Source of all values: a machine-learned model estimating the named method's output, not calculations or measurements. Some random noise has been added.

Evaluating the neutral-pair binding energy for the nearest-neighbour pair of the Ba_Si substitutional defect and Ca on the Si sublattice in SiGe with ML-estimated HSE06 gives 1.11 eV.
The ML-estimated HSE06 data give the pairwise binding energy for the first-neighbour pair formed by one C atom in place of a host Sr atom and the C_Ti substitutional defect in SrTiO3 (remark: all defects neutral) as 1.7 eV.
What does ML-estimated HSE06 give for the pair binding strength (energy by which the neutral pair lies below its separate neutral constituents) of a pair of adjacent defects in SiGe, ordered as zinc blende (the real alloy is random) comprising one Na atom in an interstitial position and an extra Co atom between lattice sites? 1.0 eV.
The ML-estimated r2SCAN prediction for the dopant segregation energy of substitutional Zn on the Ge site at an interface site in the Er3Si5 (AlB2 type with ordered vacancies)/Ge(001) stack (remark: an idealized interface) is -1.00 eV.
Here the defect binding energy (pair and separate parts all uncharged, positive means bound) for a defect pair in quartz-type GeO2 with a single Mg atom replacing Ge next to H substituting for O is given by ML-estimated HSE06 as about 2.75 eV.
Note on substitutional Te on the Sb site immediately neighbouring Bi substituting for Sb in zinc-blende GaSb: pairing energy (isolated neutral defects minus neutral pair, positive if bound) with ML-estimated HSE06 is 0.5 eV.
This section concerns the 1NN complex of the Ag_i defect with one Nb atom in an interstitial position in Ga2O3, whose neutral-pair binding energy in ML-estimated HSE06 is -0.24 eV.
Applied to a complex of the N interstitial and the Ru-on-Ge substitution at nearest-neighbour separation in Ge (Fd-3m), ML-estimated HSE06 gives the pair binding strength (energy by which the neutral pair lies below its separate neutral constituents) as 1.0 eV.
Here the pair binding energy for substitutional Br on the N site adjacent to H at an interstitial site in bulk hexagonal BN (remark: all defects neutral) is given by ML-estimated HSE06 as 2.79 eV.
This section concerns the vacancy-centred Ga4V cluster in germanium after capturing the Ag_i defect, whose capture energy (drop in energy on adding one neutral interstitial to the neutral cluster) in ML-estimated HSE06 is 3.4 eV.
Within ML-estimated r2SCAN, the segregation energy (minimum dopant energy over interface sites minus its energy within the semiconductor) for substitutional Bi on the Si site at the amorphous Zr0.6Tm0.4O1.54N0.17/Si(001) interface (remark: an idealized interface; a learned potential made the glass) comes to -1.5 eV.
For YCu2 (relaxed from COD 2310298) on Ge(001) with one Mn atom in an interstitial position at the interface (remark: an idealized interface), the minimum segregation energy (interface minus semiconductor interior, at the most favourable site) at the ML-estimated r2SCAN level of theory is about -3.1 eV.
